Surrogate-model predictions

hexagonal YB2(10-11) grown on body-centered tetragonal In(110) by surrogate r²SCAN+rVV10 → separation work 1.8 J/m^2
orthorhombic Ti6Ge5(010) grown on monoclinic YTaO4(001) by surrogate r²SCAN+rVV10 (remark: this method failed a lab check: work of separation) → separation work 1.4 J/m^2
tetragonal Zr5Te4(110) grown on tetragonal Hf3Te2(001) by surrogate r²SCAN+rVV10 → separation work 0.7 J/m^2
rhombohedral SmSI(0001) grown on cubic ZnS(110) by surrogate r²SCAN+rVV10 → separation work 0.2 J/m^2
orthorhombic perovskite NaMgF3(010) grown on orthorhombic Sr2Ge(001) by surrogate r²SCAN+rVV10 → separation work 0.6 J/m^2
α-Ti3SiC2(0001) grown on tetragonal MgSiAs2(100) by surrogate r²SCAN+rVV10 (remark: this method failed a lab check: work of separation) → separation work 3.5 J/m^2
tetragonal SrGa4(112) grown on pyrite-type RuSe2(100) by surrogate r²SCAN+rVV10 (remark: this method failed a lab check: work of separation) → separation work 1.4 J/m^2
cubic YB6(110) grown on bcc Cr(110) by surrogate r²SCAN+rVV10 → separation work 3.6 J/m^2
hexagonal La(0001) grown on cubic PtSn2(111) by surrogate r²SCAN+rVV10 → separation work 2.3 J/m^2
orthorhombic NbB(010) grown on hexagonal Ta4AlC3(0001) by surrogate r²SCAN+rVV10 → separation work 4.8 J/m^2
cubic TaC(100) grown on PbFCl-type LaSF(001) by surrogate r²SCAN+rVV10 (remark: this method failed a lab check: work of separation) → separation work 0.8 J/m^2
tetragonal Zr5Te4(100) grown on orthorhombic ZrSi(010) by surrogate r²SCAN+rVV10 → separation work 1.1 J/m^2
In(101) on Ta-ended ε-Fe2N-type Ta2N(10−11) by surrogate r²SCAN+rVV10 (remark: this method has passed no lab check, and failed one on pairs that react) → ideal work of separation (W_sep) 3.1 J/m^2
chalcopyrite AgGaTe2(101) grown on monoclinic ZrSe3(001) by surrogate r²SCAN+rVV10 → separation work 0.2 J/m^2
cubic AgCl(100) grown on rhombohedral NaLuS2(10-14) by surrogate r²SCAN+rVV10 → separation work 1.1 J/m^2
tetragonal SnO2(100) grown on cubic SrF2(110) by surrogate r²SCAN+rVV10 → separation work 0.9 J/m^2
cubic TaC(100) grown on rhombohedral BaGeF6(11-20) by surrogate r²SCAN+rVV10 (remark: this method failed a lab check: work of separation) → separation work 0.7 J/m^2
cubic RuAl(100) grown on bcc K(100) by surrogate r²SCAN+rVV10 → separation work 1.4 J/m^2
rhombohedral RbSmO2(10-14) grown on orthorhombic Gd3NbO7(010) by surrogate r²SCAN+rVV10 → separation work 1.1 J/m^2
Heusler Co2FeGa(100) grown on hexagonal Hf(0001) by surrogate r²SCAN+rVV10 → separation work 4.9 J/m^2
L10 MnPt(001) grown on InSe(0001) (P6_3/mmc) by surrogate r²SCAN+rVV10 (remark: this method failed a lab check: work of separation) → separation work 1.2 J/m^2
Cd(0001) on GeO2(101) (rutile type) by surrogate r²SCAN+rVV10 (remark: this method failed a lab check: a work of adhesion's change between two substrates) → ideal work of separation (W_sep) 0.8 J/m^2
orthorhombic Ru2Si(001) grown on fcc Au(111) by surrogate r²SCAN+rVV10 → separation work 2.7 J/m^2
Fm-3m Pd(110) on P-3m1 MgO2H2(0001) by surrogate r²SCAN+rVV10 (remark: this method failed a lab check: work of separation) → separation work 0.6 J/m^2
cubic CoSi2(110) grown on hexagonal Tc(10-10) by surrogate r²SCAN+rVV10 → separation work 4.6 J/m^2
orthorhombic Cr3C2(100) grown on cubic PbTiO3(100) by surrogate r²SCAN+rVV10 (remark: this method failed a lab check: work of separation) → separation work 2.8 J/m^2
rhombohedral Ni3Se2(10-11) grown on tetragonal AgAlSe2(101) by surrogate r²SCAN+rVV10 (remark: this method failed a lab check: work of separation) → separation work 0.6 J/m^2
B27-TiB(101) grown on cubic ScAl3(110) by surrogate r²SCAN+rVV10 → separation work 3.5 J/m^2
cubic TiRu(111) grown on hexagonal NbN(10-11) by surrogate r²SCAN+rVV10 → separation work 4.4 J/m^2
P4/mmm CuAu(110) on Fm-3m K2SnCl6(110) by surrogate r²SCAN+rVV10 (remark: this method failed a lab check: work of separation) → separation work 0.4 J/m^2
cubic FeRh(111) grown on cubic SrMg(100) by surrogate r²SCAN+rVV10 → separation work 3.2 J/m^2
β-W(100) grown on ferroelectric orthorhombic HfO2(100) by surrogate r²SCAN+rVV10 (remark: this method failed a lab check: work of separation) → separation work 2.7 J/m^2